Surrogate-model predictions

ML-predicted r2SCAN+rVV10 run on Ca4P2O(001) on top of LiC(101) finished: separation work = 0.6 J m⁻²
ML-predicted r2SCAN+rVV10 run on ZrTe2(0001) on top of TaTe4(100) finished: separation work = 0.3 J m⁻²
ML-predicted r2SCAN+rVV10 run on Pt2Si(112) on top of HfSe2(0001) (remark: this method failed a lab check: work of separation) finished: separation work = 0.6 J m⁻²
ML-predicted r2SCAN+rVV10 run on P213 PdGa(110) on P-4m2 AlInP2(100) [zincblende (110)] (remark: this method failed a lab check: work of separation) finished: separation work = 1.6 J m⁻²
ML-predicted r2SCAN+rVV10 run on WC(11-20) on top of AlPO4(0001) (remark: this method failed a lab check: work of separation) finished: separation work = 2.4 J m⁻²
ML-predicted r2SCAN+rVV10 run on Au(111)–Pd2Si(11−21) interface (remark: this method has passed no lab check, and failed one on pairs that react) finished: ideal work of separation (W_sep) = 2.3 J m⁻²
ML-predicted r2SCAN+rVV10 run on LaMg(111) on top of HfSe2(0001) (remark: this method failed a lab check: work of separation) finished: separation work = 1.4 J m⁻²
ML-predicted r2SCAN+rVV10 run on Nb3Se4(10-10) on top of CuGaSe2(101) (remark: this method failed a lab check: work of separation) finished: separation work = 0.9 J m⁻²
ML-predicted r2SCAN+rVV10 run on MoP(10-11) on top of YSi(010) finished: separation work = 3.1 J m⁻²
ML-predicted r2SCAN+rVV10 run on Fm-3m ScSb(100) on Pmmm KAuO2(010) (remark: this method failed a lab check: work of separation) finished: separation work = 0.3 J m⁻²
ML-predicted r2SCAN+rVV10 run on P4/nmm AgLaOS(001) on F-43m CdS(100) finished: separation work = 1.4 J m⁻²
ML-predicted r2SCAN+rVV10 run on YZn(111) on top of YPO4(110) (remark: this method failed a lab check: work of separation) finished: separation work = 1 J m⁻²
ML-predicted r2SCAN+rVV10 run on FePt(101) on top of SrMg2N2(0001) (remark: this method failed a lab check: work of separation) finished: separation work = 1.5 J m⁻²
ML-predicted r2SCAN+rVV10 run on Zr5Ge3(10-10) on top of AgGaSe2(110) (remark: this method failed a lab check: work of separation) finished: separation work = 2.5 J m⁻²
ML-predicted r2SCAN+rVV10 run on P21/c Pd7Se2(10-1) on Im-3m K(100) finished: separation work = 1.4 J m⁻²
ML-predicted r2SCAN+rVV10 run on TiO2(112) [I4_1/amd] on top of Cu2ZnGeS4(001) finished: separation work = 0.5 J m⁻²